Surrogate-model predictions:

- PbZrO3/PbHf0.25Sn0.75O3 interface, pseudomorphic on LSAT(001): an ML model of a dielectric-dependent hybrid + spin-orbit coupling (remark: this method failed a lab check) ΔEc (PbHf0.25Sn0.75O3 relative to PbZrO3) -0.21 eV
- Ca0.5Pb0.5SnO3/BaSn0.25Ti0.75O3 interface, pseudomorphic on Sr0.5Pb0.5SnO3(001): an ML model of a dielectric-dependent hybrid + spin-orbit coupling (remark: this method failed a lab check) ΔEc (BaSn0.25Ti0.75O3 relative to Ca0.5Pb0.5SnO3) -0.46 eV
- LaAl0.25In0.75O3/LaScTe3 interface, pseudomorphic on SrTiO3(001): an ML model of a dielectric-dependent hybrid + spin-orbit coupling (remark: this method failed a lab check) ΔEc (LaScTe3 relative to LaAl0.25In0.75O3) -1.21 eV
- β-Al1.5In0.25Ga0.25O3/β-AlGaO3 interface, pseudomorphic on β-Al1.25Ga0.75O3(−201): an ML model of a dielectric-dependent hybrid + spin-orbit coupling (remark: this method failed a lab check) ΔEc (β-AlGaO3 relative to β-Al1.5In0.25Ga0.25O3) -0.09 eV
- β-In0.5Ga1.5O3/β-In0.25Ga1.75O3 on β-Ga2O3(001): an ML model of a dielectric-dependent hybrid + spin-orbit coupling (remark: this method failed a lab check) ΔEc (β-In0.25Ga1.75O3 relative to β-In0.5Ga1.5O3) 0.17 eV
- β-Al0.75In0.25GaO3/β-Al0.5In0.25Ga1.25O3 on β-Al0.25Ga1.75O3(001): an ML model of a dielectric-dependent hybrid + spin-orbit coupling (remark: this method failed a lab check) ΔEc (β-Al0.5In0.25Ga1.25O3 relative to β-Al0.75In0.25GaO3) -0.25 eV
- LaScO3/YLuO3 on CaTiO3(001): an ML model of a dielectric-dependent hybrid + spin-orbit coupling (remark: this method failed a lab check) ΔEc (YLuO3 relative to LaScO3) 0.57 eV
- β-Ga2O3/β-Al1.5Ga0.5O3 interface, pseudomorphic on β-Al0.75In0.25GaO3(010): an ML model of a dielectric-dependent hybrid + spin-orbit coupling (remark: this method failed a lab check) ΔEc (β-Al1.5Ga0.5O3 relative to β-Ga2O3) 1.47 eV